Compound & Space group & System & Functional & Remark & Result \\
\hline
Ge$_{28}$As$_{19}$Sb$_{10}$Se$_{10}$S$_{33}$ glass & - & - & ML-r²SCAN+D3 & a learned potential made the glass & estimated gap without tail states 1.49 eV \\
interface of In$_{0.1875}$Al$_{0.6875}$Ga$_{0.125}$P with AlGaAs (Al fraction 0.75) on a (001) GaAs substrate & - & - & ML-HSE06 + SOC & this method failed a lab check & E$_c$(second layer) - E$_c$(first layer) 0.34 eV \\
TiAs2 & P-3m1 & (0001) surface & ML-r²SCAN+rVV10 & - & workfunction 5.35 eV \\
Sr$_3$Ca$_3$In$_4$O$_{12}$ & Pmmn & In vacancy diffusion, ion charge: 2, path: the easiest & ML-HSE06 on a learned potential's paths & - & migration energy barrier 1.82 eV \\
R-3m YOF(0001) on R-3m AgInO2(01-12) & - & - & ML-r²SCAN+rVV10 with HSE06 band edges & - & E$_v$(film) - E$_v$(substrate) -1.40 eV \\
C2/c Pd5B2(201) on P-3m1 MgBr2(0001), fit 2 & - & - & ML-r²SCAN+rVV10 with HSE06 band edges & this method failed a lab check & electron barrier height 1.52 eV \\
Mg$_2$HfSe$_4$ & P2$_1$/m & - & ML-HSE06 & - & optical dielectric constant 6.24 \\
Be(0001) coating on ZrN(001) (rock salt type) & - & - & ML-r²SCAN+rVV10 & this method failed a lab check & separation work 2.42 J m⁻² \\
InAlP$_2$ & P$\bar{4}$m2 & $\mathrm{Ho_{In}}$ & an ML model of the study of a defect (r²SCAN, against HSE06's band edges) & further charges may be stable & ΔH$_f$ of the defect at E$_F$ = E$_{VBM}$ + E$_g$/2 in its most favorable growth limit 1.87 eV \\
Ni$_3$CuZn$_4$ & P4/mmm & - & ML-r²SCAN & - & formation energy per atom -0.20 eV atom⁻¹ \\
amorphous Si42Hf37B21 oxide & - & - & ML-r²SCAN+rVV10 & a learned potential made the glass & mass per unit volume 4.68 g/cc \\
MnZr2 & R-3m & - & ML-r²SCAN & - & compression modulus 85 GPa \\